All values below are estimates from a machine-learned model of what the named method would give, not calculations or measurements. Some random noise has been added.

Question: For the nitrogen-sulfur pair (N_{O}–S_{i}) in cubic Sc2O3, what is the binding energy for neutral pair from neutral constituents (isolated defects minus complex) in ML-estimated HSE06 hybrid DFT? Answer: 1.7 eV.
The ML-estimated r2SCAN meta-GGA value of the interfacial segregation energy (energy at the preferred interface site, taking the semiconductor interior as zero) for the Nb$_{2}$Se/Si(001) heterointerface hosting one Pd atom in an interstitial position (remark: an idealized interface) is -0.9 eV.
Within the ML-estimated HSE06 hybrid DFT approximation, the binding energy (positive if they attract) (between neutral defects) for sodium substituting for aluminum paired with an interstitial iron atom in AlN takes the value 5.71 eV.
This section concerns substitutional Se on the Si site at the junction of Hf$_{2}$Cu (relaxed from COD 1524980) and Si(001) (remark: an idealized interface), whose bulk-to-interface segregation energy in ML-estimated r2SCAN meta-GGA is -3.2 eV.
The table lists the ML-estimated HSE06 hybrid DFT trapping energy (energy released when the neutral cluster binds one more neutral interstitial) for a vacant site bordered by three B in substitutional positions in Ge after capturing the Ru interstitial as 4.14 eV.
Applied to Pb(111) deposited over S at 10.1 atoms per nm² on YF$_{3}$(111) (remark: not checked against measurements), ML-estimated r2SCAN meta-GGA gives the relaxed separation work (lower of the values for leaving the impurity on the film or on the substrate) as 0.1 J/m^2.
Checked the ML-estimated r2SCAN meta-GGA dopant segregation energy for one Fe atom in an interstitial position in the interfacial region of HfGa$_{3}$/Si(110) (remark: an idealized interface) and got -1.65 eV.
The ML-estimated r2SCAN meta-GGA functional places the segregation energy (best interface site versus semiconductor bulk, negative values favour pile-up) for a single Al atom replacing Si placed at the V$_{2}$C-on-Si(001) interface (remark: an idealized interface) at -1.7 eV.
In the ML-estimated r²SCAN+rVV10 description of the Cu(111)/NiGe(011) boundary decorated with 7.0e14 atoms/cm² of Cl (remark: this method has passed no lab check, and failed one on pairs that react), the work of separation (relaxed separated slabs minus the joined interface, per unit area, with the impurity on its preferred side) is 0.3 J/m^2.
The ML-estimated HSE06 hybrid DFT trapping energy (energy released when the neutral cluster binds one more neutral interstitial) for the Ti_i defect trapped by the vacancy-centred Al4V cluster in Ge is 2.2 eV.
Modelling MoS$_{2}$ monolayer with the Mo adatom sitting right next to the O_S substitutional defect with ML-estimated HSE06 hybrid DFT, one finds that the pair binding energy (energy of the isolated neutral defects minus that of the neutral pair) is about 1.52 eV.
Method: ML-estimated r2SCAN meta-GGA; property: bulk-to-interface segregation energy; structure: an extra N atom between lattice sites at the buried interface of Hf$_{0.6}$Mg$_{0.4}$O$_{1.6}$-covered Si(001) (remark: an idealized interface; a learned potential made the glass); value: about -1.7 eV.
The ML-estimated r²SCAN+rVV10 value of the work of adhesion (energy per area to part the interface into relaxed surfaces, leaving the impurity where the energy is lower) for a film of Sb(0001) on B-terminated HfB$_{2}$(0001) with F at a coverage of 0.43 ML at the interface (remark: this method has passed no lab check, and failed one on pairs that react) is about 0.9 J/m^2.
If ML-estimated HSE06 hybrid DFT is used for a cluster of three P and one B substituted next to a vacancy in germanium, the resulting total complex binding energy (summed formation energies of the neutral constituents minus that of the neutral cluster) is 4.6 eV.
In the case of the Sb_Si substitutional defect at the interface of Si$_{3}$Ge(001) with an overlayer of Al$_{0.5}$Ca$_{0.5}$O$_{0.91}$N$_{0.23}$ (remark: an idealized interface; a learned potential made the glass), the interfacial dopant segregation energy from ML-estimated r2SCAN meta-GGA is 0.01 eV.
Using ML-estimated r2SCAN meta-GGA, we find that the work of separation for the Tl(0001)-on-B-terminated W$_{2}$B(001) interface carrying 9.7e14 atoms/cm² of H (remark: not checked against measurements) is 0.6 J/m^2.
